| Compound | Space group | System | Theory | Remark | Result |
|---|---|---|---|---|---|
| (102)-oriented tetragonal Y15Zn4Ru3Rh2 surface | I-42m | - | ML-r2SCAN | - | surface formation energy 1.15 J/m^2 |
| monoclinic InNb4VO12 | P21/m | - | ML-r²SCAN+U | - | effective hole mass 9.1 m₀ |
| Fe2C | Pc | neutral C vacancy, C-rich | ML-r2SCAN | - | defect formation energy -0.08 eV |
| Ca2ZnWO6 | P21/c | - | ML-r2SCAN | - | E_form -2.70 eV atom⁻¹ |
| orthorhombic KNa3Ni8In4O16 | Cmmm | - | ML-r²SCAN+U+rVV10 | - | shear modulus G 79 GPa |
| body-centered tetragonal indium metal | - | Pd as a dilute alloying solute | ML-r2SCAN | - | heat of solution ΔH_sol from the pure element -0.47 eV |
| amorphous Ge4Sb8S51Se37 | - | - | ML-r²SCAN+D3 | a learned potential made the glass | formation energy 0.03 eV atom⁻¹ |
| orthorhombic LiSn2N3 | Cmc21 | 300 K | ML-r2SCAN | - | isotopically pure lattice thermal conductivity 31.5 W/m·K |
| rhombohedral Sr3Pt7Li2 | R-3m | - | ML-r2SCAN | - | shear modulus G 50 GPa |
| orthorhombic BeGeN2 | Pna21 | native Ge interstitial, defect formation energy minimized over growth conditions | ML-r²SCAN with HSE06 band edges | further charges may be stable | energy of defect formation with the Fermi level at the gap centre 8.24 eV |
| tetragonal Cu7Sb2As7Pd48 | P4/mmm | - | ML-r2SCAN | - | predicted energy band gap 0.00 eV |
| amorphous Fe67B14Si19 | - | - | ML-r2SCAN | a learned potential made the glass | formation energy -0.06 eV atom⁻¹ |
| triclinic MgCd2BeTe4 | P1 | - | ML-r²SCAN+rVV10 | - | E_form -0.60 eV atom⁻¹ |
| C17F16O2 | Cm | - | ML-r²SCAN+rVV10 | - | effective hole mass 9.6 m₀ |
| monoclinic CoHf2PN5 | Cm | - | ML-r2SCAN | - | E_form -1.09 eV atom⁻¹ |
| amorphous Si85La15 oxide | - | - | ML-r2SCAN | a learned potential made the glass | formation energy -3.03 eV atom⁻¹ |
| Li2CdSiPoS6 | Cc | Ga on Si's site, in the growth that favours it most | ML-r²SCAN with HSE06 band edges | further charges may be stable | energy of defect formation with the Fermi level at the gap centre 0.10 eV |
| La14AlRu3Rh | C2/m | - | ML-r2SCAN | - | shear modulus G 14.4 GPa |
| I-42d ZnSnAs2 (110) deposited on Immm LiC (011) | - | - | ML-r²SCAN+rVV10 | this method failed a lab check | interface separation energy 0.53 J/m^2 |
| tetragonal ThCu2Si2 | I4/mmm | - | ML-r2SCAN | - | predicted energy band gap 0.00 eV |
| Pnma LaGaO3 (110)/P42/mnm MgF2 (101) heterointerface | - | - | ML-r²SCAN+rVV10 with HSE06 band edges | - | E_v(LaGaO3) - E_v(MgF2) 2.73 eV |
| amorphous Al40Si36Y24 oxide | - | - | an ML model of a learned potential | - | density 3.25 g/cm³ |
| monoclinic Ba4Ca2Sn9O24 | C2/m | - | ML-HSE06 | - | predicted energy band gap 3.85 eV |
| (211)-oriented orthorhombic TaMoB4 surface | Pbam | - | ML-RPBE | - | CO adsorption energy (RPBE) -1.49 eV |
| ErPt3 on ZnTe(001) | - | - | ML-r2SCAN | - | specific interfacial energy 0.52 J/m^2 |
| Fm-3m HfN (100) deposited on F-43m CuCl (110) | - | - | ML-r²SCAN+rVV10 | this method failed a lab check | interface separation energy 1.49 J/m^2 |
| (20-1)-oriented monoclinic Na3Sc(PO4)2 surface | C2/m | - | ML-r2SCAN | - | ionization potential 5.46 eV |
| C2/c Ta2O5 (100) with a Pm-3m TmMg (110) overlayer | - | - | ML-r²SCAN+rVV10 with HSE06 band edges | this method failed a lab check; 4f levels left out | electron Schottky barrier 0.38 eV |
| orthorhombic Ca3Se | Cmc21 | - | ML-r2SCAN | - | shear modulus G 13.5 GPa |
| amorphous SiO2/HfO2 interface modified by an oxide layer of 75 at.% Ac and 25 at.% Al on a cation basis | - | - | ML-r2SCAN | a learned potential made the glass; this method failed a lab check; the HfO2 is largely crystalline | ΔV_th -0.480 V |
| orthorhombic Mo2Se5 | Pmmm | Se hopping between interstitial positions, path: the easiest | ML-r²SCAN+rVV10 on a learned potential's paths | - | E_mig 0.40 eV |
| amorphous SiO2–MgO–Al2O3–Ta2O5 (60 mol% SiO2, 28.9 mol% MgO, 6.7 mol% Al2O3, 4.4 mol% Ta2O5) | - | - | ML-r2SCAN | a learned potential made the glass | predicted bandgap energy with band tails included 4.19 eV |